* Ti₄Ga₂ON (space group P3̄m1, trigonal): ML-r2SCAN meta-GGA bulk/shear modulus ratio 1.57